Neural-network predictions

When NiZnF4 [Pnc2] is calculated with ML-r2SCAN meta-GGA, the static εr is 6.28.
When the (102) surface of Rb3CuTa4O12 [P-4m2] is calculated with ML-r2SCAN meta-GGA, the surface energy γ is 0.99 J/m2.
When NaYCaWS6 [P21] is calculated with ML-r2SCAN meta-GGA, the high-frequency relative permittivity is 6.93.
When In0.25Al0.75As/GaAs0.5625Sb0.4375 on InP(001) is calculated with ML-HSE06 + spin-orbit coupling (remark: this method failed a lab check), the Ec(GaAs0.5625Sb0.4375) - Ec(In0.25Al0.75As) is -0.36 eV.
We ran ML-r2SCAN meta-GGA on RaMgSi2N4 [C2/c] and found that its static εr is 14.5.
When SrCoAlO4 [P4122] is calculated with ML-r2SCAN, quasi-harmonic to first order, the αV/3 at room temperature (r2SCAN) is 7.2 10⁻⁶/K.
We ran ML-HSE06 hybrid DFT on MgBe3Se4 [I222] and found that its estimated band gap Eg is 3.57 eV.
We ran ML-r2SCAN+rVV10 with HSE06 band edges on N on S's site in Cs2Ni3S4 [P63/mmc] (remark: further charges may be stable) and found that its trap level Et − Ev (−/0) is 1.54 eV.